crystal & space group & functional & remark & result \\
\hline
BiAuI₆ & P1̄, No. 2 & ML-r2SCAN+rVV10 & - & shear modulus 6.8 GPa \\
(100)-oriented RaHgSnTe₄ surface & P4/nbm, No. 125 & ML-r2SCAN+rVV10 & - & ionization potential 5.48 eV \\
RbCu₂VTe₄ & I4/mcm, No. 140 & ML-r²SCAN & - & electronic permittivity 9.4 \\
(100)-oriented V₁₂Ni₄Ge₃Mo₃N surface & P4mm, No. 99 & ML-RPBE & - & adsorption energy of OH by RPBE -1.62 eV \\
P21/c BaO2H2(10-1) on I4/mmm Ca4P2O(001) & - & ML-r2SCAN+rVV10 with HSE06 band edges & - & valence offset (film less substrate) -3.75 eV \\
In₇SnV₈O₂₈ & C2, No. 5 & ML-r2SCAN+U & - & predicted band gap 0.66 eV \\
CdSe/AlP0.5625Sb0.4375 on Hg0.3125Mg0.6875Te(001) & - & ML-HSE06 with spin–orbit coupling & this method failed a lab check & hole barrier from the first layer into the second -0.89 eV \\
CsKMnF6 & P-31c & ML-HSE06 & - & predicted band gap 5.59 eV \\